Surrogate-model predictions

| Crystal | Symmetry | Case | Functional | Remark | Result |
|---|---|---|---|---|---|
| Ge | - | complex formed by substitutional Al and Ni in an interstitial position | estimated hybrid DFT (HSE06) | shallow levels aren't counted | transition level above valence band (0/-1) 0.29 eV |
| 2H-WSe2 | P63/mmc | In on W's site next to a vacancy of W | surrogate hybrid DFT (HSE06) | shallow levels aren't counted | transition level above valence band (0/-1) 0.43 eV |
| monoclinic ZrO2 | #14 | complex formed by a Sn substitutional on Zr and a Ti substitutional on Zr | estimated hybrid DFT (HSE06) | - | binding energy (positive if they attract) (Sn_Zr(0) + Ti_Zr(0) → Sn_Zr–Ti_Zr(0)) 0.11 eV |
| ferroelectric orthorhombic HfO2 | - | complex formed by a Ba substitutional on Hf and a Lu substitutional on Hf | ML-estimated hybrid DFT (HSE06) | - | binding energy (positive if they attract) (Ba_Hf(0) + Lu_Hf(-1) → Ba_Hf–Lu_Hf(-1)) 0.2 eV |